ML-DFT (r2SCAN) gives the Ca1 Ga2 Te4 (011) surface (Cccm, No. 66) a VBM depth below vacuum of 5.78 eV.
ML-r2SCAN with HSE06's shift predicts that amorphous Si52Ti32Zr16 oxide (remark: a learned potential made the glass; this method failed a lab check) has an estimated Tauc optical gap of 4.59 eV.